Task: estimate the ML-r2SCAN result for Ga₄Y₂S₉ (#165).
Answer: static dielectric constant 20

Task: estimate the ML-r2SCAN result for a film of AlIr on amorphous HfSiO₄ (remark: a learned potential made the glass).
Answer: unrelaxed work of separation 1.5 J m⁻²

Q: What does ML-r2SCAN give for C₁₂H₁₁ClN₂O₈ (#15)?
A: The bulk elastic modulus is 15 GPa.

Q: What does ML-r2SCAN give for a neutral oxygen vacancy (VO) in TaGa₃Ca₃Ge₂O₁₄ (#150) (O-rich growth conditions)?
A: The formation energy is 3.7 eV.

Q: What does ML-r2SCAN+U give for ZrScCoO₅ (#15)?
A: The valence-band hole effective mass is 5 m_e.

Q: What does ML-r2SCAN+rVV10 give for glassy Ta₀.₄₇La₀.₃₃Y₀.₂O₁.₉₇ (remark: a learned potential made the glass)?
A: The formation energy E_f is -3.5 eV per atom.

Task: estimate the ML-r2SCAN+rVV10 result for CuAu(101) on Ta-ended Ta2AlC(0001) (211 MAX structure) (remark: this method failed a lab check).
Answer: reversible work per unit area to separate the interface into two free surfaces 4.2 J m⁻²

Task: estimate the ML-HSE06 on a learned potential's paths result for calcium vacancy hopping in Zr₂Ca₅As₆ (#55) (ion charge: 2, path: the easiest).
Answer: E_m 0.6 eV

Q: What does an ML model of a dielectric-dependent hybrid + SOC give for BaZr₀.₇₅Ti₀.₂₅O₃/La₀.₅Bi₀.₅Sc₀.₅In₀.₅O₃, (001) orientation, at the in-plane lattice constant of KTaO₃ (remark: this method failed a lab check)?
A: The valence band offset E_v(BaZr₀.₇₅Ti₀.₂₅O₃) − E_v(La₀.₅Bi₀.₅Sc₀.₅In₀.₅O₃) is -1.1 eV.

Task: estimate the ML-r2SCAN result for AlGaO₃(011̄2) surface (#167).
Answer: specific surface energy 1.8 J m⁻²

Q: What does ML-HSE06 + SOC give for InAs0.1875P0.8125/MgS0.3125Se0.6875 on InP(110) (remark: this method failed a lab check)?
A: The valence band offset E_v(InAs₀.₁₈₇₅P₀.₈₁₂₅) − E_v(MgS₀.₃₁₂₅Se₀.₆₈₇₅) is 1.6 eV.

Task: estimate the ML-HSE06 + SOC result for In0.1875Al0.375Ga0.4375As/GaP on InP(001) (remark: this method failed a lab check).
Answer: conduction band offset E_c(GaP) − E_c(In₀.₁₈₇₅Al₀.₃₇₅Ga₀.₄₃₇₅As) -0.1 eV

Q: What does ML-RPBE give for Ru₃CoSc₂(112̄9) surface (#166)?
A: The adsorption energy of CO calculated with the RPBE functional is -2.3 eV.

Task: estimate the ML-r2SCAN+rVV10 result for glassy W₀.₃₁Zn₀.₃₁Si₀.₁₉In₀.₁₉O₁.₉₀₅ (remark: a learned potential made the glass).
Answer: formation energy E_f -2.2 eV per atom

Q: What does ML-r2SCAN with HSE06's shift give for glassy Ta₀.₅₆Zr₀.₂₃Ti₀.₂₁O₂.₂₈ (remark: a learned potential made the glass; this method failed a lab check)?
A: The estimated E_g (Tauc) is 4.4 eV.

Q: What does ML-HSE06 give for AgMg4ScS6 (Fddd)?
A: The estimated energy gap is 2.5 eV.

Q: What does ML-r2SCAN+U and HSE06 give for MnYNaGeS₆ (#4)?
A: The electronic dielectric constant is 7.1.

Q: What does ML-r2SCAN+rVV10 give for Pnma PtSi(100) on P4₂/mnm TiO₂(100) (remark: this method failed a lab check)?
A: The work per unit area to separate the interface into two free surfaces is 1.1 J m⁻².

Q: What does ML-r2SCAN+rVV10 give for bilayer Mn₂S₃ (remark: this method failed a lab check)?
A: The energy per unit area required to separate the layers is 0.40 J m⁻².

Task: estimate the ML model of a dielectric-dependent hybrid + SOC result for Y₀.₅Bi₀.₅ScO₃/KTaO₃, (001) orientation, at the in-plane lattice constant of SrTiO₃ (remark: this method failed a lab check).
Answer: conduction band offset E_c(KTaO₃) − E_c(Y₀.₅Bi₀.₅ScO₃) -1.5 eV

Q: What does ML-r2SCAN give for Ta4Nb4Au (I4/mmm)?
A: The estimated energy gap is 0.0 eV.

Task: estimate the ML-r2SCAN result for Cd₂CaRb₃F₉(0001) surface (#164).
Answer: specific surface energy 0.5 J m⁻²

Q: What does ML-r2SCAN+rVV10 give for glassy AlBSiOxNy (Al:B:Si = 45:39:16, O:N = 58:42) (remark: a learned potential made the glass)?
A: The Young's modulus is 140 GPa.

Task: estimate the ML-r2SCAN with HSE06 band edges result for the Ge(110)/LaGe interface (remark: this method failed a lab check).
Answer: n-type Schottky barrier height 0.6 eV

Task: estimate the ML-HSE06 result for Zn₂SiS₄ (#121).
Answer: estimated energy gap 4.1 eV

Task: estimate the ML-r2SCAN result for a film of largely disordered LaMg on amorphous HfO₂ (remark: a learned potential made the glass).
Answer: unrelaxed work of separation 3.1 J m⁻²

Q: What does ML-HSE06 give for the (001) surface of Ag2Ti2H2S11 (Pnma) (from the bulk band edges)?
A: The VBM depth below vacuum is 5.7 eV.

Q: What does ML-r2SCAN+rVV10 with HSE06 band edges give for nitrogen at the selenium position (NSe) in Ca₂Si₂Se₅ (#14) (remark: further charges may be stable)?
A: The charge-state transition level (0/−) referenced to the VBM is 0.5 eV.

Task: estimate the ML model of a dielectric-dependent hybrid + SOC result for β-AlGaO₃/β-Al₀.₂₅In₀.₅Ga₁.₂₅O₃, (010) orientation, at the in-plane lattice constant of β-Al₁.₂₅Ga₀.₇₅O₃ (remark: this method failed a lab check).
Answer: conduction band offset E_c(β-Al₀.₂₅In₀.₅Ga₁.₂₅O₃) − E_c(β-AlGaO₃) -1.6 eV

Task: estimate the ML-r2SCAN+rVV10 result for BiZnCa₂P(102) surface (#11) (from the bulk band edges).
Answer: VBM depth below vacuum 3.5 eV

Task: estimate the ML-r2SCAN+D3 result for amorphous Sb20Se68Te12 (remark: a learned potential made the glass).
Answer: energy of formation 0.0 eV per atom

Task: estimate the ML-r2SCAN+U result for the (0001) surface of GeAlVO6 (P-3).
Answer: VBM depth below vacuum 8.9 eV